Surrogate-model predictions

Calculations on P2<sub>1</sub>/c Pd<sub>7</sub>Se<sub>2</sub> (001) on a Fd-3m C (100) substrate with estimated r2SCAN+rVV10 (remark: this method failed a lab check: work of separation) yield a W<sub>sep</sub> of 3.98 J m⁻².
Calculations on Pm-3m TbHg (100) on a P-43m Cu<sub>3</sub>TaTe<sub>4</sub> (100) substrate with estimated r2SCAN+rVV10 (remark: this method failed a lab check: work of separation) yield a W<sub>sep</sub> of 1.92 J m⁻².